Predictions of a model fitted to DFT for materials that may not exist (not first-principles results)

ML-r²SCAN gives Al<sub>2</sub>CoS<sub>4</sub> (I-42m) (at 300 K) a lattice thermal conductivity κ<sub>l</sub> in the c direction of 17 W/m-K. ML-r²SCAN predicts that GaTa<sub>2</sub>Ge (P2<sub>1</sub>/m) has a visible light transmittance of a 10 nm film of 24 %.